Approximate values from a learned model for real and hypothetical materials:

crystal & space group & functional & result \\
\hline
Ti$_5$In$_2$Ga$_3$Cu$_5$Pt$_5$ & #216 & ML-DFT-r2SCAN & reflectance (450 nm) 49.3 % \\
ZnAgRh$_4$ & #12 & ML-r2SCAN+rVV10 & rms Fermi velocity 3.26 ×10⁵ m/s \\